Neural-network predictions for possibly hypothetical materials (not simulated directly):

I in Ta at 550 K by ML-DFT-r2SCAN -> grain boundary segregation free energy -1.25 eV
bismuth in molybdenum at 550 K by ML-DFT-r2SCAN -> grain boundary segregation free energy -1.65 eV
zirconium in silver at 850 K by ML-DFT-r2SCAN -> grain boundary segregation free energy -0.13 eV
selenium in iridium at 500 K by ML-DFT-r2SCAN -> grain boundary segregation free energy -1.44 eV
niobium in nickel at 550 K by ML-DFT-r2SCAN -> grain boundary segregation free energy -0.62 eV
vanadium in tungsten at 500 K by ML-DFT-r2SCAN -> grain boundary segregation free energy -0.19 eV
oxygen in rhodium at 700 K by ML-DFT-r2SCAN -> grain boundary segregation free energy -1.15 eV
N in Ir at 800 K by ML-DFT-r2SCAN -> grain boundary segregation free energy -1.11 eV